formula; functional; interfacial energy σ [J/m^2]
LaB6 on c-BN(110); ML-r²SCAN; 4.06
TaIr on Ge(001); ML-r²SCAN; 1.12
Nb on SiGe(001); ML-r²SCAN; 0.01
Mg2Y on GaP(001); ML-r²SCAN; -1.09
ScNiGa2 on AlN(000-1); ML-r²SCAN; 1.61
Y2In on GaN(000-1); ML-r²SCAN; -0.28
V3Sn on GaN(000-1); ML-r²SCAN; 0.60
YNi on AlGaN2(000-1); ML-r²SCAN; -0.08
VGe2 on InAlAs2(001); ML-r²SCAN; 1.13
TaC on ZnSe(001); ML-r²SCAN; 0.91
Mo2N on Si(001), with Hf segregated at the interface; ML-r²SCAN; 0.62
Pt7Cu on AlN(10-10); ML-r²SCAN; 1.98
Pt7Cu on AlGaN2(0001); ML-r²SCAN; 0.39
CoAl on H-terminated diamond(001); ML-r²SCAN; 2.34
Nb3In on AlGaAs2(001); ML-r²SCAN; 0.52
ScIr on Ga2AsP(001); ML-r²SCAN; 0.56
Y3Au2 on AlSb(001); ML-r²SCAN; -0.54
La5Si3 on c-BN(001); ML-r²SCAN; 2.95
Zr5Si3 on AlAs(110); ML-r²SCAN; 0.71
MgAu on 4H-SiC(000-1); ML-r²SCAN; 1.89
MgRh on BeTe(110); ML-r²SCAN; 0.05
Mo3Si on 4H-SiC(0001); ML-r²SCAN; 2.24
Ta2Si on ZnSe(001); ML-r²SCAN; 1.21
Pd5B2 on c-BN(110); ML-r²SCAN; 3.80